{"formula": "orthorhombic Rb4Au2AsP", "sg": "Amm2", "xc": "ML-HSE06 hybrid DFT", "predicted band gap [eV]": 1.59}
{"formula": "rhombohedral BiHfTeSe", "sg": "R3m", "xc": "ML-HSE06+D3", "predicted band gap [eV]": 0.00}
{"formula": "CuNOF4", "sg": "Cc", "xc": "ML-HSE06 hybrid DFT", "predicted band gap [eV]": 3.71}
{"formula": "cubic SrPb3Te4", "sg": "Pm-3m", "xc": "ML-HSE06 hybrid DFT", "predicted band gap [eV]": 1.22}
{"formula": "Ba2InF8", "sg": "C2/m", "xc": "ML-GW (G0W0 from r²SCAN)", "predicted band gap [eV]": 4.66}
{"formula": "orthorhombic ScGaTe3", "sg": "Cmc2_1", "xc": "ML-HSE06 hybrid DFT", "predicted band gap [eV]": 0.96}
{"formula": "CsSbAs", "sg": "Fmmm", "xc": "ML-HSE06 hybrid DFT", "predicted band gap [eV]": 1.13}
{"formula": "SrSn2Sb", "sg": "P21/m", "xc": "ML-HSE06 hybrid DFT", "predicted band gap [eV]": 0.00}
{"formula": "hexagonal Ba3Ca3Ga4As8", "sg": "P6_3", "xc": "ML-HSE06 hybrid DFT", "predicted band gap [eV]": 1.02}
{"formula": "monoclinic Rb3La8Ti3N7F20", "sg": "C2/c", "xc": "ML-HSE06 hybrid DFT", "predicted band gap [eV]": 3.01}
{"formula": "rhombohedral Na3TaSe3S", "sg": "R3m", "xc": "ML-GW (G0W0 from r²SCAN)", "predicted band gap [eV]": 4.36}
{"formula": "LiAcN2H2", "sg": "Cm", "xc": "ML-DD-r²SCANH with spin-orbit coupling", "predicted band gap [eV]": 3.81}
{"formula": "orthorhombic Na3Br2Cl", "sg": "Immm", "xc": "ML-HSE06 hybrid DFT", "predicted band gap [eV]": 5.67}
{"formula": "RaTcH9", "sg": "P63/mmc", "xc": "ML-HSE06 hybrid DFT", "predicted band gap [eV]": 4.89}
{"formula": "trigonal Os4Sb2HI4Br", "sg": "P3m1", "xc": "ML-HSE06+D3", "predicted band gap [eV]": 1.17}
{"formula": "monoclinic SrGa7FeN10", "sg": "Pm", "xc": "ML-HSE06 hybrid DFT", "predicted band gap [eV]": 1.42}
{"formula": "monoclinic Ca4Ag2Se5", "sg": "C2/m", "xc": "ML-HSE06 hybrid DFT", "predicted band gap [eV]": 2.19}
{"formula": "Ga5As3S3", "sg": "Pmm2", "xc": "ML-DD-r²SCANH with spin-orbit coupling", "predicted band gap [eV]": 1.98}
{"formula": "orthorhombic KI3O8", "sg": "Pnc2", "xc": "ML-HSE06 hybrid DFT", "predicted band gap [eV]": 4.21}
{"formula": "hexagonal Zr16As7H13", "sg": "P-6", "xc": "ML-HSE06 hybrid DFT", "predicted band gap [eV]": 0.00}
{"formula": "monoclinic Cr2TeO8", "sg": "Cm", "xc": "ML-HSE06 hybrid DFT", "predicted band gap [eV]": 2.76}
{"formula": "rhombohedral Bi2Zr3S9", "sg": "R-3m", "xc": "ML-DD-r²SCANH with spin-orbit coupling", "predicted band gap [eV]": 1.59}
{"formula": "trigonal Ra3Y2LuH3O6", "sg": "P3_1", "xc": "ML-HSEsol", "predicted band gap [eV]": 4.80}
{"formula": "trigonal CoSnAsS3O3", "sg": "P-31c", "xc": "ML-HSE06 hybrid DFT", "predicted band gap [eV]": 1.96}